formula, space group, system, method, remark, result
monoclinic La₈Ga₂Si, C2/m, -, ML-HSE06, -, estimated E_g 0.00 eV
amorphous In14Ge15As4S67, -, -, ML-HSE06, a learned potential made the glass, estimated electronic band gap ignoring tail states 2.81 eV
P61 In2Se3(10-10) on I-4 ZnIn2Se4(100), -, -, ML-r²SCAN+rVV10 with HSE06 band edges, -, valence band step from ZnIn₂Se₄ to In₂Se₃ 0.13 eV
cubic ZrIr₂Mn, Fm3̄m, (331) face, ML-r2SCAN, -, surface energy 2.13 J m⁻²
melt-quenched amorphous Ga₀.₇₉Si₀.₂₁O₁.₆₀₅, -, -, ML-r2SCAN, a learned potential made the glass, estimated band gap (tail states included) 3.41 eV
orthorhombic Cd₄Ti₈N₇, Ibam, (110) face, ML-r2SCAN, -, work function Φ 3.46 eV
tetragonal Zn₈Ga, I4/mmm, -, ML-r2SCAN, -, formation energy from the elements 0.05 eV per atom
In0.5Al0.5P/Si0.375Ge0.625 on Ge(110), -, -, ML-HSE06 + SOC, this method failed a lab check, conduction band step from In₀.₅Al₀.₅P to Si₀.₃₇₅Ge₀.₆₂₅ -0.17 eV